| Formula | Symmetry | Method | Plasma frequency along the direction where it is highest [eV] |
|---|---|---|---|
| Ag3SnTe3 | R-3 | ML-r²SCAN+rVV10 | 2.27 |
| Y4CIr | Imma | ML-r2SCAN | 2.48 |
| Hf4IrZn | P4/mmm | ML-r2SCAN | 4.23 |
| Zr2CuAg | R-3m | ML-r2SCAN | 4.28 |
| La2Ni7Au3 | P2/m | ML-r2SCAN | 3.44 |
| LaC9Ag2 | I41/amd | ML-r2SCAN | 4.09 |
| Y3Ir2Ge | P4/mmm | ML-r2SCAN | 4.90 |
| Ca4Ga4Fe3Sb2As3 | P31m | ML-r2SCAN | 1.60 |
| In8AgSr2 | P4/mmm | ML-r2SCAN | 5.68 |
| RhMnY2Si4 | P-6m2 | ML-r2SCAN | 2.59 |
| MoZn2Nb3Zr3N8 | R-3m | ML-r2SCAN | 4.32 |
| CoCuGe2 | P4/mmm | ML-r2SCAN | 5.30 |